Estimated by a model fitted to DFT

- Pnma GdScO3(110) on R-3 La4Ti3O12(0001): ML-estimated r²SCAN+rVV10 work of separation 1.91 J/m2